ML-r2SCAN+rVV10 predicts that a Ta2N(10-10)/Li2Se(110) junction (remark: this method failed a lab check) has a work of separation of 1.4 J/m².
ML-r2SCAN+rVV10, from the Fermi surface predicts that TaSi3Ge3Se9 [Pmna] has a mean plasma frequency of 1.5 eV.
ML-DFT (r2SCAN) gives Sc13NiAu2Se5S2 [P21/m] a predicted band gap of 0.0 eV.
ML-r2SCAN+rVV10 with HSE06 band edges gives the ZnWO4(010)/HfSe2(0001) heterojunction a valence offset (film less substrate) of -2.1 eV.